Machine-learning estimates, not calculations

- monoclinic ZrO2 (P21/c), pair made of a germanium dopant on a zirconium site and a zirconium self-interstitial (Ge_Zr–Zr_i): surrogate HSE (remark: shallow levels aren't counted) transition level (2+/0) above E_v 3.68 eV
- monoclinic Ga2O3, pair made of a silver dopant on a gallium site and a magnesium dopant on a gallium site (Ag_Ga–Mg_Ga): ML-HSE (remark: shallow levels aren't counted) double acceptor level (-/2-) above E_v 1.9 eV
- cuprite (Cu2O), pair made of a potassium dopant on a copper site and interstitial hydrogen (K_Cu–H_i): ML-estimated HSE (remark: shallow levels aren't counted) donor level (+/0) above E_v 1.09 eV
- 4H-SiC (P63mc), Au on Si's site next to Ti on C's site: ML-HSE (remark: shallow levels aren't counted) triple acceptor level (2-/3-) above E_v 3.06 eV
- α-quartz SiO2 (P3221), Sc on Si's site next to interstitial Li: ML-estimated HSE (remark: shallow levels aren't counted) donor level (+/0) above E_v 0.57 eV
- AlN, pair made of a magnesium dopant on an aluminum site and a tin dopant on an aluminum site (Mg_Al–Sn_Al): surrogate HSE (remark: shallow levels aren't counted) transition level (0/2-) above E_v 4.96 eV
- cubic Y2O3 (Ia-3), pair made of an indium dopant on an yttrium site and a tantalum dopant on an yttrium site (In_Y–Ta_Y): surrogate HSE (remark: shallow levels aren't counted) donor level (+/0) above E_v 4.68 eV
- hafnon (HfSiO4), pair made of a scandium dopant on a hafnium site and a titanium dopant on a hafnium site (Sc_Hf–Ti_Hf): surrogate HSE (remark: shallow levels aren't counted) donor level (+/0) above E_v 0.15 eV
- C-type Sc2O3, pair made of a carbon dopant on an oxygen site and interstitial nickel (C_O–Ni_i): estimated HSE (remark: shallow levels aren't counted) acceptor level (0/-) above E_v 3.42 eV
- α-CaF2, pair made of a rhenium dopant on a calcium site and interstitial chromium (Re_Ca–Cr_i): surrogate HSE (remark: shallow levels aren't counted) donor level (+/0) above E_v 6.55 eV
- m-HfO2, pair made of a rhenium dopant on a hafnium site and a silicon dopant on a hafnium site (Re_Hf–Si_Hf): surrogate HSE (remark: shallow levels aren't counted) acceptor level (0/-) above E_v 4.61 eV
- zinc-blende Si0.5Ge0.5 (F-43m), pair made of a gold dopant on a germanium site and a boron dopant on a silicon site (Au_Ge–B_Si), long-range-ordered alloy: estimated HSE (remark: shallow levels aren't counted) donor level (+/0) above E_v 0.05 eV
- 2H-WSe2 (P63/mmc), interstitial H next to interstitial vanadium (V, which isn't a vacancy): ML-HSE (remark: shallow levels aren't counted) triple donor level (3+/2+) above E_v 0.21 eV
- beta-Si3N4, pair made of a carbon dopant on a nitrogen site and interstitial lithium (C_N–Li_i): ML-estimated HSE (remark: shallow levels aren't counted) donor level (+/0) above E_v 1.05 eV
- MgO, pair made of a titanium dopant on a magnesium site and interstitial nitrogen (Ti_Mg–N_i): ML-predicted HSE (remark: shallow levels aren't counted) acceptor level (0/-) above E_v 5.78 eV
- Si, pair made of a substitutional phosphorus dopant and interstitial copper (P_Si–Cu_i): ML-predicted HSE (remark: shallow levels aren't counted) donor level (+/0) above E_v 0.74 eV
- A-La2O3, pair made of a boron dopant on a lanthanum site and interstitial carbon (B_La–C_i): surrogate HSE (remark: shallow levels aren't counted) transition level (0/2-) above E_v 3.69 eV
- theta-Al2O3 (C2/m), pair made of a bromine dopant on an oxygen site and a hafnium dopant on an aluminum site (Br_O–Hf_Al): ML-estimated HSE (remark: shallow levels aren't counted) double donor level (2+/+) above E_v 4.73 eV
- ordered Hf0.5Zr0.5O2 (Pc), pair made of a lutetium dopant on a zirconium site and a selenium dopant on an oxygen site (Lu_Zr–Se_O), long-range-ordered alloy: estimated HSE (remark: shallow levels aren't counted) transition level (7+/5+) above E_v 0.63 eV
- ZnO, pair made of a calcium dopant on a zinc site and an iron dopant on a zinc site (Ca_Zn–Fe_Zn): estimated HSE (remark: shallow levels aren't counted) double donor level (2+/+) above E_v 0.09 eV
- AlAs, pair made of a lithium dopant on an aluminum site and a missing arsenic atom (Li_Al–V_As): ML-predicted HSE (remark: shallow levels aren't counted) double acceptor level (-/2-) above E_v 1.96 eV
- C (Fd-3m), chlorine-vacancy complex (Cl_C–V_C): ML-predicted HSE (remark: shallow levels aren't counted) donor level (+/0) above E_v 2.67 eV
- InP, pair made of an arsenic dopant on a phosphorus site and a zinc dopant on an indium site (As_P–Zn_In): estimated HSE (remark: shallow levels aren't counted) acceptor level (0/-) above E_v 0.16 eV
- InGaZnO4 (P2/m), pair made of an aluminum dopant on an indium site and a magnesium dopant on a zinc site (Al_In–Mg_Zn), long-range-ordered alloy: ML-estimated HSE (remark: shallow levels aren't counted) donor level (+/0) above E_v 0.06 eV